Machine-learning estimates, not calculations

At the ML-estimated DFT-HSE06 level, interstitial H next to interstitial Na in h-BN (space group P63/mmc) (remark: shallow levels aren't counted) shows a (0/2+) defect level above the top of the valence band of 1.62 eV.
At the ML-DFT-HSE06 level, the complex formed by the Mn interstitial and a missing O atom in anatase TiO2 (space group I41/amd, #141) (remark: shallow levels aren't counted) shows a (5+/6+) defect level above the top of the valence band of 1.53 eV.
At the estimated DFT-HSE06 level, Ga on Ge's site next to Sn on Ge's site in rutile GeO2 (space group P42/mnm) (remark: shallow levels aren't counted) shows a (-/0) defect level above the top of the valence band of 0.28 eV.
According to ML-predicted DFT-HSE06, the complex formed by a missing O atom and a substitutional W impurity at the Zr site in ordered Hf0.5Zr0.5O2 (space group Pc, #7) (chemically ordered alloy) (remark: shallow levels aren't counted) has a (0/+) defect level above the top of the valence band of 3.83 eV.
According to estimated DFT-HSE06, Cu on Sc's site next to a vacancy of Sc in cubic Sc2O3 (space group Ia-3) (remark: shallow levels aren't counted) has a (0/+) defect level above the top of the valence band of 0.94 eV.
At the surrogate DFT-HSE06 level, the complex formed by the Cr interstitial and a substitutional Hf impurity at the Ga site in monoclinic Ga2O3 (remark: shallow levels aren't counted) shows a (2+/3+) defect level above the top of the valence band of 2.36 eV.
At the surrogate DFT-HSE06 level, the complex formed by the H interstitial and a substitutional Zr impurity at the Ge site in zinc-blende Si0.5Ge0.5 (chemically ordered alloy) (remark: shallow levels aren't counted) shows a (-/+) defect level above the top of the valence band of 0.48 eV.
At the ML-predicted DFT-HSE06 level, an Au-vacancy complex in C (space group Fd-3m, #227) (remark: shallow levels aren't counted) shows a (2-/-) defect level above the top of the valence band of 3.67 eV.
According to ML-predicted DFT-HSE06, the complex formed by a substitutional Be impurity at the In site and a substitutional Al impurity at the In site in c-In2O3 (remark: shallow levels aren't counted) has a (0/+) defect level above the top of the valence band of 0.99 eV.
At the ML-estimated DFT-HSE06 level, the complex formed by a substitutional Ga impurity at the Zr site and a substitutional Ba impurity at the Zr site in m-ZrO2 (remark: shallow levels aren't counted) shows a (3-/-) defect level above the top of the valence band of 2.21 eV.
According to ML-DFT-HSE06, the complex formed by the Li interstitial and a missing Ca atom in fluorite CaF2 (remark: shallow levels aren't counted) has a (0/+) defect level above the top of the valence band of 1.19 eV.
At the ML-predicted DFT-HSE06 level, the complex formed by the C interstitial and a substitutional Ag atom in Si-I (remark: shallow levels aren't counted) shows a (0/+) defect level above the top of the valence band of 0.27 eV.
According to estimated DFT-HSE06, the complex formed by a substitutional Ba impurity at the Zn site and a substitutional Ag impurity at the Zn site in B4 ZnO (remark: shallow levels aren't counted) has a (0/+) defect level above the top of the valence band of 0.3 eV.
According to ML-predicted DFT-HSE06, Hf on Si's site next to Sc on Si's site in beta-Si3N4 (space group P63/m) (remark: shallow levels aren't counted) has a (2-/-) defect level above the top of the valence band of 5.06 eV.
According to estimated DFT-HSE06, O on N's site next to interstitial Mn in wurtzite GaN (space group P63mc) (remark: shallow levels aren't counted) has a (+/2+) defect level above the top of the valence band of 1.59 eV.
At the estimated DFT-HSE06 level, the complex formed by a substitutional Si impurity at the S site and a substitutional Al impurity at the W site in tungstenite (WS2) (space group P63/mmc, #194) (remark: shallow levels aren't counted) shows a (-/0) defect level above the top of the valence band of 0.25 eV.
At the surrogate DFT-HSE06 level, the complex formed by a substitutional Si impurity at the Be site and a substitutional Li impurity at the Be site in wurtzite BeO (space group P63mc, #186) (remark: shallow levels aren't counted) shows a (3-/-) defect level above the top of the valence band of 8.92 eV.
According to ML-predicted DFT-HSE06, the complex formed by the Co interstitial and a missing Y atom in cubic Y2O3 (space group Ia-3, #206) (remark: shallow levels aren't counted) has a (-/0) defect level above the top of the valence band of 1.97 eV.
At the ML-estimated DFT-HSE06 level, the complex formed by the Fe interstitial and a substitutional As impurity at the S site in 2H-MoS2 (space group P63/mmc, #194) (remark: shallow levels aren't counted) shows a (0/+) defect level above the top of the valence band of 0.92 eV.
According to estimated DFT-HSE06, the complex formed by the Be interstitial and a substitutional Se impurity at the As site in zinc-blende GaAs (remark: shallow levels aren't counted) has a (+/3+) defect level above the top of the valence band of 0.46 eV.
According to ML-estimated DFT-HSE06, the complex formed by a substitutional Se impurity at the O site and a substitutional Cu impurity at the Hf site in baddeleyite-type HfO2 (remark: shallow levels aren't counted) has a (2-/-) defect level above the top of the valence band of 2.95 eV.
At the ML-estimated DFT-HSE06 level, Ge on Al's site next to Te on O's site in α-Al2O3 (space group R-3c) (remark: shallow levels aren't counted) shows a (-/+) defect level above the top of the valence band of 5.51 eV.
At the estimated DFT-HSE06 level, the complex formed by a substitutional W impurity at the La site and a substitutional I impurity at the O site in hexagonal La2O3 (remark: shallow levels aren't counted) shows a (-/0) defect level above the top of the valence band of 4.37 eV.
At the ML-DFT-HSE06 level, As on N's site next to Sn on Si's site in Si2N2O (space group Cmc21) (remark: shallow levels aren't counted) shows a (2+/3+) defect level above the top of the valence band of 0.11 eV.